Machine-learning estimates, not calculations

With surrogate HSE, we obtain for Sr on Hf's site next to W on Hf's site in HfO2 (Pca21) a binding energy of the complex for Sr<sub>Hf</sub> (q = -2) + W<sub>Hf</sub> (q = -6) -> (Sr<sub>Hf</sub>–W<sub>Hf</sub>) (q = -8) (positive means attraction) of -1.16 eV.
Calculations on interstitial Be next to interstitial F in alpha-quartz GeO2 (P3121) with estimated HSE yield a binding energy of the complex for n-type limit, E<sub>F</sub> = E<sub>c</sub> (positive means attraction) of 0.75 eV.
With ML-predicted HSE, we obtain for Al on Zr's site next to Sb on Zr's site in monoclinic ZrO2 (P21/c) a binding energy of the complex for Al<sub>Zr</sub> (q = -1) + Sb<sub>Zr</sub> (q = -1) -> (Al<sub>Zr</sub>–Sb<sub>Zr</sub>) (q = -2) (positive means attraction) of 0.14 eV.
Calculations on Si on N's site next to interstitial C in wurtzite GaN (P63mc) with estimated HSE yield a binding energy of the complex for Si<sub>N</sub> (q = +1) + C<sub>i</sub> (q = +1) -> (Si<sub>N</sub>–C<sub>i</sub>) (q = +2) (positive means attraction) of 2.02 eV.